Surrogate-model predictions for known or invented materials (not calculations):

Compound  Functional  Result
Ba3GeO(010) [Pnma] with a BaF2(110) [Fm-3m] overlayer  ML-r²SCAN+rVV10 with HSE06 band edges  band offset VBM(BaF2) − VBM(Ba3GeO) -6.79 eV
Pa-3 MgTe2(100) on Pnma SrCO3(101)  ML-r²SCAN+rVV10 with HSE06 band edges  band offset VBM(MgTe2) − VBM(SrCO3) 2.63 eV
SrCuAs(10-10) [P63/mmc] with a K2Se3(100) [Cmc21] overlayer  ML-r²SCAN+rVV10 with HSE06 band edges  band offset VBM(K2Se3) − VBM(SrCuAs) -1.47 eV
MgTe(11-20) [P63mc] with a SrTiO3(100) [Pm-3m] overlayer  ML-r²SCAN+rVV10 with HSE06 band edges  band offset VBM(SrTiO3) − VBM(MgTe) -2.43 eV
P21/c BaO2H2(10-1) on Fm-3m GeTe(100)  ML-r²SCAN+rVV10 with HSE06 band edges  band offset VBM(BaO2H2) − VBM(GeTe) -3.37 eV
S(10-10) [P3121] with a MoO3(100) [Pnma] overlayer  ML-r²SCAN+rVV10 with HSE06 band edges  band offset VBM(MoO3) − VBM(S) -2.47 eV
Sb2TeSe2(0001) [R3m] with a CsCl(110) [Pm-3m] overlayer  ML-r²SCAN+rVV10 with HSE06 band edges  band offset VBM(CsCl) − VBM(Sb2TeSe2) -1.80 eV
BaO(100) [Fm-3m] with a CuGaS2(110) [I-42d] overlayer  ML-r²SCAN+rVV10 with HSE06 band edges  band offset VBM(CuGaS2) − VBM(BaO) 0.35 eV
AgSbF6(100) [Ia-3] with a La2Zr2O7(110) [Fd-3m] overlayer  ML-r²SCAN+rVV10 with HSE06 band edges  band offset VBM(La2Zr2O7) − VBM(AgSbF6) 1.06 eV
CuGaSe2(110) [I-42d] with a Zn3Mo2O9(001) [P21/m] overlayer  ML-r²SCAN+rVV10 with HSE06 band edges  band offset VBM(Zn3Mo2O9) − VBM(CuGaSe2) -2.36 eV
SnSe(100) [Pnma] with a Li2Se(111) [Fm-3m] overlayer  ML-r²SCAN+rVV10 with HSE06 band edges  band offset VBM(Li2Se) − VBM(SnSe) -0.69 eV
P4/ncc Sr3SiO5(101) on Fd-3m Si(110), fit 3  ML-r²SCAN+rVV10 with HSE06 band edges  band offset VBM(Sr3SiO5) − VBM(Si) -2.91 eV